The numbers that follow are not calculations or measurements: all are machine-learned estimates of what the specified method would give. Some random noise has been added.

Modelling Te substituting for Si where CaSi meets SiGe(001) (remark: an idealized interface) with ML-estimated r2SCAN, one finds that the segregation energy is -3.0 eV.
Based on ML-estimated r2SCAN, the dopant segregation energy (best interface site relative to the semiconductor interior, negative if the interface is preferred) for the N interstitial at the boundary between Si(110) and a film of NbGe2 (remark: an idealized interface) is estimated at -1.4 eV.
The table lists the ML-estimated r2SCAN interface segregation energy for a single Mg atom replacing Si at the ScGa/SiGe(110) interface (remark: an idealized interface) as -1.7 eV.
With exchange and correlation described by ML-estimated r2SCAN, the segregation energy (energy change on moving the dopant from inside the semiconductor to its most stable interface site) for interstitial H at an interface site in the PdGe (MnP type)/Si(111) stack (remark: an idealized interface) is -0.66 eV.
This section concerns interstitial Li sitting between the Sb film and the Ge(110) surface (remark: an idealized interface), whose interface segregation energy (lowest-energy interface site minus semiconductor bulk site) in ML-estimated r2SCAN is about -1.1 eV.
Entry for Ga occupying one Ge site at the junction of NbB and Ge(111) (remark: an idealized interface): ML-estimated r2SCAN best-site segregation energy = -0.1 eV.
[ML-estimated r2SCAN] The bulk-to-interface transfer energy (dopant energy at the best interface site minus that in the semiconductor) for the Fe interstitial at the buried interface of W-covered Si(111) (remark: an idealized interface) is about -2.6 eV.
